Estimates, from a fitted model

Table. ML-estimated cell parameter c [angstroms].
P6_3/mmc Ru0.2Re0.8B2 9.75
I-4 ZnInGaTe4 11.69
I4/mmm Ca0.6Sr0.4Co1.96As2 12.05
P-3m1 Mn0.05Co0.95I2 7.52
I4/mcm VTb2 8.39
P63cm Sr5Re3O16 11.84
P4/nmm BSbS2O 7.23
P4/nmm SrPPt1.47Pd1.53 6.78